{"compound": "Eu2Ta7Sb2MoPd2", "space_group": "Cmcm, orthorhombic", "method": "ML-r2SCAN+rVV10", "plasma frequency ω_p [eV]": 2.50}